junction between In0.875Al0.125As0.125P0.875 and AlAs grown on GaAs(110) by ML-HSE06 + spin-orbit coupling (remark: this method failed a lab check) → valence-band edge of In0.875Al0.125As0.125P0.875 above that of AlAs 0.29 eV
Cd3ZnBr8 [R-3m] by ML-r2SCAN+rVV10 → effective mass (holes) 1.96 mₑ
junction between Ba0.5Sr0.5HfO3 and Ba0.5Sr0.5Zr0.75Sn0.25O3 grown on Ba0.5Pb0.5HfO3(001) by an ML model of a dielectric-dependent hybrid + spin-orbit coupling (remark: this method failed a lab check) → valence-band edge of Ba0.5Sr0.5HfO3 above that of Ba0.5Sr0.5Zr0.75Sn0.25O3 0.04 eV
Ca5MgN [Pm], Mg and Ca on each other's sites, charge: 0 by ML-DFT-r2SCAN → antisite pair formation energy (nearby sites) 0.57 eV
Mg2AsVO7 [Cm] by ML-DFT-r2SCAN → effective mass (holes) 3.5 mₑ
amorphous Si1O1.71N0.19 on Ge by ML-r2SCAN with hybrid band edges (remark: a learned potential made the glass; this method failed a lab check) → conduction-band edge of Si1O1.71N0.19 above that of Ge 4.21 eV
Tl(0001) on Sc2O3(110) (bixbyite structure) by ML-r2SCAN+rVV10 with HSE06 band edges → n-type Schottky barrier 2.16 eV
amorphous Ta2O5-Sc2O3-ZnO (molar ratio 63.9:21.3:14.8) by ML-r2SCAN+rVV10 (remark: a learned potential made the glass) → ρ 7.04 g/cm3
Cu2TiO3(SeO3) [C2/m], Se vacancy by ML-DFT-HSE06 (remark: further charges may be stable) → ε(0/-) − Ev 0.98 eV
Pt2Si [Cm] by ML-DFT-r2SCAN → plasma frequency 4.86 eV
FrSc2Se4 [R-3m] by ML-r2SCAN+rVV10 → estimated VBM–CBM gap 0.00 eV
amorphous Zr0.71Al0.29O1.47N0.26 by ML-r2SCAN+rVV10 (remark: a learned potential made the glass) → modulus of elasticity 147 GPa